Approximate values: calculated results with some random noise added.

[approximate HSE06] The binding energy (positive if they attract) (between neutral defects) for a Mg–Mg defect pair (Mg_Al–Mg_Al) in α-aluminum(III) oxide (R-3c) is about 0.5 eV.
For a system consisting of F on O's site next to interstitial N in monoclinic HfO2 (P21/c) (remark: F_O–N_i can rearrange into a lower defect; N_i can rearrange into a lower defect), the approximate r²SCAN binding energy (positive if they attract) (F_O(+1) + N_i(+1) → F_O–N_i(+2)) is about -0.54 eV.
The approximate r²SCAN value of the partition energy (inside Si less inside Si0.75Ge0.25) for nitrogen occupying germanium or silicon sites at the interface of silicon grown on (001)-oriented Si0.75Ge0.25 (impurity sheet density 1.66×10¹⁴ cm⁻²) (remark: another sort of site lies lower; the alloy is an ordered stand-in; a nearly equal site gives another shift) is 0.09 eV.
For the migration barrier (within the (0 0 1) plane) for Co-vacancy-assisted migration of Co-site Si in cobalt metal (P63/mmc, hcp), the approximate r²SCAN value is 0.7 eV.
The migration barrier (in all three dimensions) that approximate HSE06 assigns to Sn migration by the interstitial mechanism in BAs (F-43m, zinc-blende, charge +2) (remark: r2SCAN's barrier changed by +1.13 eV from the smaller supercell to the larger, so it may not be converged in the cell's size; In r2SCAN the search met a form with two or more host atoms on other elements' sites, 2.9 eV under the path's top) is 2.54 eV.
The approximate r2SCAN+rVV10 functional places the work of separation for a Ru (0001)/ZrN (001) stack at 3.69 J/m².
Approximate r²SCAN puts the energy relative to the main interface site (in place of Ga, in the third atomic layer of GaN) for Ga- or In-site Sn at the In0.25Ga0.75N-on-GaN(0001) interface (impurity sheet density 2.85×10¹⁴ cm⁻²) at 0.2 eV.
The short answer is that the approximate r2SCAN with HSE06 band edges electron barrier for the ZrGe2/AlN (000-1) contact (remark: this method failed its lab check) is 2.30 eV.
Approximate r²SCAN | a Nb–N defect pair (Nb_Hf–N_O) in monoclinic hafnium(IV) oxide (P21/c) | lowest energy found relative to the nearest pair (charge 0, 4.45 Å apart) | about 0.65 eV
For In substituting for Ge or Si at the interface of Ge grown on Si0.25Ge0.75(001) (impurity sheet density 1.59×10¹⁴ cm⁻²) (remark: the alloy is an ordered stand-in), we find the approximate r²SCAN energy relative to the main interface site (in place of Si, in the interior of Si0.25Ge0.75) to be 0.1 eV.
Going by approximate r2SCAN+rVV10 with HSE06 band edges, the hole barrier from the lower sheet into the upper for the 2D heterostructure PtTeS/GaSe (remark: this method failed a lab check: barrier for holes) should be about 0.4 eV.
